Neural-network predictions for materials that may not exist.

formula, symmetry, case, theory, work function φ [eV]
La4In4Ga3SnGe4, P2/m, (100) surface, ML-DFT (r2SCAN), 3.9